These calculated values have been blurred a little, so none is exact

formula  symmetry  system  functional  remark  result
HfZrO4  Pc  substitutional Si on the Hf sublattice paired with Si at a Hf site, an ordered alloy  approximate HSE06  -  complex binding energy, Si_Hf(0) + Si_Hf(+1) → Si_Hf–Si_Hf(+1) 1.26 eV
BAs  F-43m  P migration by the vacancy mechanism, zinc-blende, on As's site, paired with a vacancy of As, charge -1, unpaired electrons: 2  approximate HSE06  In r2SCAN the search met a form with two or more host atoms on other elements' sites, 4.1 eV under the path's top  diffusion barrier (in all three dimensions) 6.33 eV
crystalline InGaZnO4, with Ga and Zn ordered in rows  -  1NN complex of Ga occupying one Zn site with W substituting for In  approximate HSE06  Ga_Zn–W_In(+4) may not be converged; W_In(+3) may not be converged  binding energy evaluated at the valence band's top -0.6 eV
diamond cubic Si  Fd-3m  P at a Si site paired with S on the Si site  approximate HSE06  -  energy of the +1/0 transition above the valence band top 0.82 eV
C  Fd-3m  first-neighbour pair formed by an extra H atom between lattice sites and substitutional B on the C site  approximate HSE06  -  binding energy (positive if they attract) (B_C(-1) + H_i(0) → B_C–H_i(-1)) -0.08 eV
wurtzite AlN  -  Zr_Al-N_i pair  approximate HSE06  -  ε(+1/0) measured down from the conduction band edge 4.09 eV
TiSi2  Fddd  vacancy-mediated Ru diffusion, C54, on Ti's site, paired with a vacancy of Ti  approximate r2SCAN  -  migration enthalpy (along [0 1 1]) 4.81 eV
BN  -  interstitial He atoms in charge state 0, zinc-blende  approximate r2SCAN  -  energy barrier for diffusion (excluding formation) (in all three dimensions) 2.29 eV
Pt  Fm-3m  Ge(Pt) diffusing via V(Pt), fcc  approximate r2SCAN  -  rate-limiting migration barrier (in all three dimensions) 0.22 eV
cubic Sc2O3  -  Al on Sc's site next to F on O's site  approximate HSE06  -  binding energy associated with Al_Sc(0) + F_O(0) → Al_Sc–F_O(0) 0.17 eV
monoclinic HfO2  -  complex of Mg on the Hf sublattice and Si on the Hf sublattice at nearest-neighbour separation  approximate HSE06  the host may rearrange around Mg_Hf–Si_Hf(0)  (0/-2) level measured from the valence band maximum 1.43 eV
garnet Y3Al5O12  -  interstitial Ru atom with charge +1, unpaired electrons: 1  approximate r2SCAN  -  migration barrier (along [1 1 1]) 0.9 eV